| compound | space group | case | method | remark | result |
|---|---|---|---|---|---|
| Bi10Mo3O24 | C2 | interstitial Li | an ML model of the study of a defect (r2SCAN, against HSE06's band edges) | further charges may be stable | ΔHf of the defect at EF = E_VBM + Eg/2 in its most favorable growth limit 0.30 eV |
| Ba4ZrO6 | R-3c | O migration by the vacancy mechanism, charge: -2, path: the easiest | ML-HSE06 on a learned potential's paths | - | migration energy ΔEm 0.52 eV |